Estimates, from a fitted model

# ML-estimated volume per atom [Å³]; ML-estimated volume modulus [GPa]; ML-estimated thermal conductivity [W/(m K)]
B2.5HIn2La0.5O8 = 10.70 131 2.97
Co1.8La0.2S3 = 15.36 107 3.50
SnBiSe3 = 27.8 41.1 0.81
InFe0.67Sm0.33O3 = 11.97 190 4.16
triclinic PH5C5ClO [P-1, triclinic] = 11.74 11.4 1.70
Ti2Zn = 16.27 110 20.0
GaHS2 = 18.84 32.4 5.9
NaLaSCl2O4 = 17.11 47.1 1.78
Cd2Bi [P4/mmm] = 27.2 41.3 16.9
BaAl2Rh = 23.2 50 15.2
Ba3P6Sn4 = 28.4 45.6 1.97
NEu3SeBr3O4 = 19.79 52 1.83
Ba2HoRh2ClO6 = 16.04 87 2.07
TbCo6Ge6 = 13.77 162 16.5
orthorhombic LiEuSiS4 [P212121, orthorhombic] = 21.5 42.5 1.76
InC2H6Se0.9Te0.1Cl3 = 15.99 9.7 0.98
monoclinic HoH6Se2NO9 [P21/c, monoclinic] = 11.32 29.0 1.00
RbAlF2 = 18.84 30.4 1.82
ScB6H6O2I6 = 20.9 11.6 1.72
Nb0.55Ta0.45Se2 = 21.7 49.0 4.82
PAg6 = 17.08 90 40.6
Co4GePr13O13 = 17.81 102 2.34
Pr3FeBr3 = 29.6 33.8 0.90
Cs2V4ZnH8Br16 = 24.2 16.1 0.82